According to an ML model of the study of adsorption in HSE06+D4 (starting from r2SCAN's structures), the (100) surface of SrMnGeO5 (C2/c) has a HSE06-D4 adsorption energy of CO of -0.92 eV.
At the ML-RPBE level, the (0001) surface plane of LaThB$_{4}$C$_{2}$ (R$\bar{3}$m, No. 166) shows a CO adsorption energy using the revised PBE functional of Hammer, Hansen and Nørskov of -1.51 eV.
At the ML-RPBE level, the (110) surface of Mn2Cu3Ag3PtAu3 (Cmmm) shows an E$_{ads}$(O) from RPBE of 0.88 eV.
According to ML-RPBE, the (151) surface of LaTi2V (Cmcm) has a CO adsorption energy using the revised PBE functional of Hammer, Hansen and Nørskov of -2.85 eV.
According to ML-DFT-r2SCAN, the (111) surface plane of YRh$_{2}$ (Fd$\bar{3}$m, No. 227) has a r2SCAN-calculated adsorption energy E$_{ads}$ for H$_{2}$O of -1.08 eV.
At the ML-BEEF-vdW, on RPBE's structures level, the (111) surface plane of Sr$_{2}$Y$_{2}$AlIn$_{3}$Ga$_{3}$ (P4/nmm, No. 129) shows an energy of adsorption E$_{ad}$ of oxygen at the BEEF-vdW level of -1.98 eV.
According to ML-RPBE, the (10$\bar{1}$0) surface plane of ZrSe$_{2}$ (P$\bar{3}$m1, No. 164) has an OH adsorption energy using the revised PBE functional of Hammer, Hansen and Nørskov of 0.38 eV.
According to ML-DFT-r2SCAN, the (0001) surface of Mn2Cu3 (R-3m) has a r²SCAN ΔE$_{ads}$(S) of -1.81 eV.
According to ML-RPBE, the (221) surface plane of AlSiN$_{2}$ (Cmm2, No. 35) has an E$_{ads}$(H) from RPBE of -0.57 eV.
According to ML-DFT-r2SCAN, the (101) surface plane of BaPt$_{2}$Pd$_{2}$ (I4/mmm, No. 139) has a r²SCAN ΔE$_{ads}$(H) of -0.74 eV.
According to an ML model of the study of adsorption in HSE06+D4 (starting from r2SCAN's structures), the (10$\bar{1}$1) surface plane of ScSe (P6$_{3}$/mmc, No. 194) has an adsorption energy of sulfur from HSE06 with the D4 dispersion correction of -3.15 eV.
According to ML-DFT-r2SCAN, the (110) surface plane of TlAlS$_{2}$ (I4/mcm, No. 140) has a r²SCAN ΔE$_{ads}$(N) of 2.23 eV.
At the ML model of the study of adsorption in HSE06 (starting from r2SCAN's structures) level, the (101) surface plane of YAu$_{4}$P$_{2}$ (P4$_{2}$/mnm, No. 136) shows an energy of adsorption of HCOO from the Heyd–Scuseria–Ernzerhof (HSE06) functional of -1.93 eV.
At the ML-DFT-r2SCAN level, the (10$\bar{1}$4) surface plane of Al$_{2}$Pt$_{3}$Ge (P$\bar{3}$m1, No. 164) shows a r²SCAN ΔE$_{ads}$(S) of -1.12 eV.
At the ML model of the study of adsorption in HSE06+D4 (starting from r2SCAN's structures) level, the (10$\bar{1}$1) surface plane of TiCoGe (P$\bar{6}$2m, No. 189) shows an adsorption energy of chlorine from HSE06 with the D4 dispersion correction of -2.52 eV.
At the ML-DFT-r2SCAN level, the (111) surface plane of Hf$_{3}$ZrBN$_{3}$ (Pm$\bar{3}$m, No. 221) shows a r²SCAN ΔE$_{ads}$(H) of -1.20 eV.
According to ML-RPBE, the (110) surface plane of Pd$_{16}$Te$_{7}$ (I$\bar{4}$3m, No. 217) has an E$_{ads}$(H) from RPBE of -0.20 eV.
According to ML-BEEF-vdW, on RPBE's structures, the (11$\bar{2}$0) surface plane of VGe$_{2}$PO$_{6}$ (R3c, No. 161) has an energy of adsorption E$_{ad}$ of hydrogen at the BEEF-vdW level of 0.06 eV.
At the ML-RPBE level, the (103) surface plane of HfFeGe (I4/mmm, No. 139) shows an E$_{ads}$(H) from RPBE of -0.57 eV.
According to ML-RPBE, the (0001) surface of Sr15Ga6Ge4 (P3m1) has an E$_{ads}$(H) from RPBE of -0.47 eV.
At the ML-DFT-r2SCAN level, the (0001) surface plane of Nb$_{5}$Sn$_{8}$Bi$_{3}$ (P$\bar{3}$m1, No. 164) shows a r²SCAN ΔE$_{ads}$(H) of 0.04 eV.
According to ML-DFT-r2SCAN, the (110) surface plane of zincblende MgTe has a r²SCAN ΔE$_{ads}$(H) of 1.65 eV.
At the ML-DFT-r2SCAN level, the (103) surface plane of VAs$_{2}$ (I4/mmm, No. 139) shows a r²SCAN ΔE$_{ads}$(O) of -0.33 eV.
At the ML-DFT-r2SCAN level, the (10-11) surface of Fe7B3 (P63mc) shows a r2SCAN-calculated adsorption energy E$_{ads}$ for H$_{2}$O of -0.78 eV.